Surrogate-model predictions for possibly hypothetical materials.

ML-r²SCAN run on SrCaLaCu2GeAu in C2/m finished: average volume per atom = 24.3 Å³ per atom
ML-r²SCAN run on Pd6ZnAs in #123 finished: ρ0 × λ = 12.9 ×10⁻¹⁶ Ω m²
ML-r²SCAN+rVV10 run on Bi6Te4Pd3S6 in #5 finished: Poisson ratio = 0.333
ML-r²SCAN+rVV10 with HSE06 band edges run on WMoS4 in #187, rhenium substitutional on tungsten (Re_W), in the growth that favours it most (remark: further charges may be stable) finished: energy of formation for net charge +1 with the electron chemical potential at the VBM = 0.04 eV
ML-r²SCAN run on NbMo6As4WC4 in I4/mmm finished: DOS at EF with SOC = 0.421 per eV per atom
ML-r²SCAN+rVV10 run on Sr16BeHgP10 in #2 finished: elastic constant C13 = 22 GPa
ML-r²SCAN run on Mg6Zn2In in #71 finished: ħω_p,min = 5.16 eV
ML-r²SCAN+U run on MgFeCu3F11 in #3 finished: elastic constant C13 = 67 GPa
ML-r²SCAN with HSE06 band edges run on TiAl on top of AlGaN2(10-10) (remark: this method failed a lab check) finished: φBp = 2.72 eV
ML-r²SCAN run on FeMn2Ni9 in P4/mmm finished: Im ε_inter at ħω = 0.5 eV = 33.5
ML-r²SCAN run on Ti7MnC6N2 in Fm-3m finished: min(E_non-FM) − EFM = -10 meV per magnetic atom
ML-r²SCAN+rVV10, against HSE06's band edges run on Li2TaNbO4 in #51, interstitial carbon atom (C_i) finished: deepest defect energy level (above the VBM or below the CBM, whichever is closer) = 0.90 eV
ML-r²SCAN+rVV10 and r²SCAN run on BaMg5As4 in P-3m1 finished: m*_pol (electron) = 0.56 m₀
ML-r²SCAN+rVV10 run on Ge2TeSe3 in #6 finished: specific heat at constant volume at 298 K = 0.278 J/g·K
ML-r²SCAN with spin–orbit coupling run on TlYSnBr6 in P-31c finished: spin-orbit-induced spin splitting in the conduction band = 0.0 meV
ML-r²SCAN run on Cr5Ge3N in #193 finished: plasmonic quality factor −ε1/ε2 at 633 nm = 0.00